These calculated values have been blurred a little, so none is exact.

The approximate DFT-r2SCAN functional places the energy barrier for three-dimensional migration for diffusion of the Ca_In-V_In complex in bixbyite In2O3 (-4 charge state) (remark: The guest and the vacancy have formal charges of one sign, so they may repel, and be kept together only by the definition) at 2.9 eV.
Approximate DFT-r2SCAN | the complex formed by a substitutional Li impurity at the Ga site and a substitutional Li impurity at the Ga site in wurtzite GaN (P6_3mc) (remark: Li_Ga–Li_Ga(-4) may not be converged) | E_bind (isolated defects minus complex) for Li_Ga²⁻ + Li_Ga²⁻ → (Li_Ga-Li_Ga)⁴⁻ | about -2.10 eV
The approximate DFT-r2SCAN monovacancy formation energy for diffusion of the Au_Ir-V_Ir complex in fcc Ir is about 1.6 eV.
In this work, the Schottky barrier to the valence band for Sc5Pb3 in contact with Ge(111) (remark: this method failed its lab check) at the approximate r2SCAN with HSE06 band edges level is 0.1 eV.
The band offset CBM(second layer) − CBM(first layer) for YInO3/BaTiO3 (substrate: LaScO3(001)) (remark: this method failed a lab check: barrier for electrons), according to approximate dielectric-dependent hybrid + spin-orbit coupling, is -1.51 eV.
Method: approximate DFT-r2SCAN; property: energy change on moving the impurity from bulk germanium to the interface; structure: Pb in place of Ge or Si at the interface of Ge on Si(110) (0.8×10¹⁴ per cm²); value: 0.0 eV.
If approximate DFT-r2SCAN is used for the complex formed by substitutional B and substitutional Sn in C (Fd-3m), the resulting lowest energy found at a separation of 2.95 Å relative to the nearest-neighbor pair (charge state -1) is -1.48 eV.
In the approximate HSE06 + spin-orbit coupling description of In0.1875Al0.5Ga0.3125As/AlxGa1−xP (x = 0.8125) (substrate: GaAs(001)), the band offset CBM(second layer) − CBM(first layer) is -0.55 eV.
The predicted W_sep for PrMg(100) [Pm-3m] deposited on RbBr(100) [Fm-3m] (remark: this method failed a lab check: work of separation), using approximate r2SCAN+rVV10, is 0.22 J/m².
